These calculated values have been blurred a little, so none is exact

Task: estimate the approximate HSE06 result for a Mg_Hf substitution paired with a S_O substitution in baddeleyite-type HfO2.
Answer: binding energy (attraction positive) for Mg_Hf(-2) + S_O(+2) → Mg_Hf–S_O(0) 2.29 eV

Q: What does approximate HSE06 give for a nearest-neighbor pair of interstitial oxygen and substitutional gallium on the silicon sublattice in 4H-SiC?
A: The thermodynamic charge transition level (0/-1) from the valence band is 1.71 eV.